Estimates from a network trained on simulations for known or invented materials (not first-principles results):

crystal, space group, method, predicted VBM–CBM gap [eV]
Cd3Ag2GeSe6, No. 62, ML-HSE06, 1.27
WLuO4Br, No. 2, ML-HSE06, 3.69
Se8H11NO7, P-1, ML-HSE06, 3.07
Zn3Rb2Se4, No. 13, ML-HSE06, 2.85
LiHF2, No. 166, ML-DD-r²SCANH, 11.26
TlCuHgGeTe4, I-4, ML-HSE06, 0.43
Rb3SrO4CF, No. 174, ML-HSE06, 4.92
ordered K0.5Na1.5GeO3, No. 36, ML-HSE06, 4.94
ScCuOS, No. 17, ML-HSE06, 2.73
C10H9NO3S, P-1, ML-HSE06, 3.93
Bi2TeO6, No. 41, ML-HSE06, 3.59
Zn3Mg4Ca3Ge2As4Se8, No. 82, ML-HSE06, 1.80